Surrogate-model predictions

{"formula": "CoAl (110) on a N-ended Ta₂N (−12−11) substrate", "xc": "ML-r2SCAN+rVV10", "remark": "this method has passed no lab check, and failed one on pairs that react", "interface separation energy [J/m²]": 3.6}
{"formula": "NbO (110) [Pm-3m]/SnF₃ (110) [Fm-3m] interface", "xc": "ML-r2SCAN+rVV10", "remark": "this method failed a lab check: work of separation", "work of separation per unit area [J/m²]": 2.23}
{"formula": "Fd-3m ScNi2(111) on P4/nmm LaCuOSe(102)", "xc": "ML-r2SCAN+rVV10", "remark": "this method failed a lab check: work of separation", "work of separation per unit area [J/m²]": 1.59}
{"formula": "MgAu (110) [Pm-3m]/Ca (100) [Fm-3m] interface", "xc": "ML-r2SCAN+rVV10", "work of separation per unit area [J/m²]": 1.65}
{"formula": "V (110) on a TiB (101) substrate", "xc": "ML-r2SCAN+rVV10", "remark": "this method has passed no lab check, and failed one on pairs that react", "interface separation energy [J/m²]": 5.06}
{"formula": "CoPt (100) [P4/mmm]/PdSi (011) [Pnma] interface", "xc": "ML-r2SCAN+rVV10", "work of separation per unit area [J/m²]": 3.47}
{"formula": "HoS (100) [Fm-3m]/LaCu₂ (10-11) [P6/mmm] interface", "xc": "ML-r2SCAN+rVV10", "work of separation per unit area [J/m²]": 1.46}
{"formula": "Ta₂C (10-10) [P-3m1]/YTaO₄ (001) [P2/c] interface", "xc": "ML-r2SCAN+rVV10", "remark": "this method failed a lab check: work of separation", "work of separation per unit area [J/m²]": 2.49}
{"formula": "MgAu (100) [Pm-3m]/Si (111) [Fd-3m] interface", "xc": "ML-r2SCAN+rVV10", "remark": "this method failed a lab check: work of separation", "work of separation per unit area [J/m²]": 2.42}
{"formula": "Pt₂Ge₃ (100) [Pnma]/HfTe₅ (010) [Cmcm] interface", "xc": "ML-r2SCAN+rVV10", "work of separation per unit area [J/m²]": 0.77}
{"formula": "WB₂ (10-12) [P6₃/mmc]/InF₃ (0001) [R-3c] interface", "xc": "ML-r2SCAN+rVV10", "remark": "this method failed a lab check: work of separation", "work of separation per unit area [J/m²]": 1.2}
{"formula": "ZrSi₂ (010) [Cmcm]/Al₂O₃ (11-23) [R-3c] interface", "xc": "ML-r2SCAN+rVV10", "remark": "this method failed a lab check: work of separation", "work of separation per unit area [J/m²]": 2.1}
{"formula": "PtCoO₂ (0001) [R-3m]/NbN (10-10) [P-6m2] interface", "xc": "ML-r2SCAN+rVV10", "work of separation per unit area [J/m²]": 4.39}
{"formula": "W (100) [Pm-3n]/Zr (10-10) [P6₃/mmc] interface", "xc": "ML-r2SCAN+rVV10", "work of separation per unit area [J/m²]": 5.22}
{"formula": "NdSb (100) [Fm-3m]/NdSe (100) [Fm-3m] interface", "xc": "ML-r2SCAN+rVV10", "work of separation per unit area [J/m²]": 0.88}
{"formula": "Zn (0001) on a CaZrO₃ (001) substrate", "xc": "ML-r2SCAN+rVV10", "remark": "this method failed a lab check: a work of adhesion's change between two substrates", "interface separation energy [J/m²]": 0.79}